The numbers that follow are not calculations or measurements: all are machine-learned estimates of what the specified method would give. Some random noise has been added.

Entry for the 1NN complex of one Ta atom in an interstitial position with a single Ti interstitial in Ge (Fd-3m) (remark: all defects neutral): estimated HSE06 defect-pair binding energy = 1.62 eV.
The defect-pair binding energy obtained with estimated HSE06 for a pair of adjacent defects in SiGe, ordered as zinc blende (the real alloy is random) comprising the Pt-on-Si substitution and a vacancy on the Ge sublattice (remark: all defects neutral) is about 2.2 eV.
Our estimated HSE06 estimate of the binding energy of the added interstitial for one Pt atom in an interstitial position attached to a vacancy whose nearest neighbours include three Mg in Si (remark: all defects neutral) is 3.3 eV.
In estimated HSE06, the sequential binding energy (energy with which the preformed neutral cluster holds one further neutral interstitial) associated with an interstitial Al atom trapped by a complex of one vacancy and three C on adjoining lattice sites in germanium is 5.74 eV.
